Surrogate-model predictions

| crystal | method | remark | work of separation [J/m²] |
|---|---|---|---|
| P4/mmm Ca3BN3(110)/Pnma SrCaGe(001) interface | estimated r2SCAN+rVV10 | - | 1.25 |
| Pnma ZrPtGe(001)/P4/nmm SnO(001) interface | estimated r2SCAN+rVV10 | this method failed a lab check: work of separation | 1.23 |
| Pm-3m Fe4N(111)/Pa-3 PdSb2(111) interface | estimated r2SCAN+rVV10 | - | 2.8 |
| Fd-3m C(111)/P-6m2 GaSe(0001) interface | estimated r2SCAN+rVV10 | - | 0.96 |
| P6_3/mmc WB2(10-12)/P6_3/mmc Ti(0001) interface | estimated r2SCAN+rVV10 | - | 6.02 |
| Pm-3m MgAg(100)/I-4m2 KGa3(112) interface | estimated r2SCAN+rVV10 | this method failed a lab check: work of separation | 1.43 |
| R-3 CaPdF6(01-12) on P21 HfZrO4(10-2) [ferroelectric hafnia (210)] | estimated r2SCAN+rVV10 | - | 0.98 |
| Pnma ThS2(001)/I4/mmm K2UO4(001) interface | estimated r2SCAN+rVV10 | - | 0.7 |
| Fm-3m TmN(100)/P-43m Cu3TaS4(100) interface | estimated r2SCAN+rVV10 | - | 1.13 |
| Fd-3m C(100)/Pa-3 RuTe2(100) interface | estimated r2SCAN+rVV10 | - | 2.36 |
| P6_3/mmc V2GaC(0001)/Pm-3m PdCu3(100) interface | estimated r2SCAN+rVV10 | - | 4.58 |
| Pm-3m MgPd(111) on Fm-3m Ar(100) | estimated r2SCAN+rVV10 | this method failed a lab check: work of separation | 0.19 |